# Values estimated by a neural network for possibly hypothetical materials

- spinel CaFe$_2$O$_4$: ML-r2SCAN+U (remark: without LO-TO splitting) top optical phonon 646 cm-1
- TaMo gate electrode on HfO$_2$: ML-r²SCAN (remark: a learned potential made the glass; this method failed a lab check) effective work function 3.80 eV
- Mn2FeO3 (Cmcm): ML-r2SCAN+U mean electron mass 0.46 m_e
- Mo8Mn12C5 (Pmmm): ML-r²SCAN energy of formation -0.01 eV/atom
- AlDy$_2$Zn$_2$(001) (Immm): ML-r²SCAN work function 2.52 eV
- Mo2CrRh (P4/mmm): ML-r²SCAN shear modulus 99 GPa
- Ta(110)/rhombohedral LaAlO$_3$(10-14) interface, coincidence cell 3: ML-r2SCAN+rVV10 with HSE06 band edges (remark: this method failed a lab check) electron barrier 0.94 eV
- GeIn$_3$ (Fm-3m): ML-r²SCAN predicted band gap 0.00 eV